Machine-learning estimates, not calculations

Compound & Case & Method & Remark & 0/-1 level relative to the VBM [eV] \\
\hline
α-Al2O3 & Ca substituting for Al beside a Be_Al substitution & ML-estimated HSE06 & shallow levels aren't counted & 1.47 \\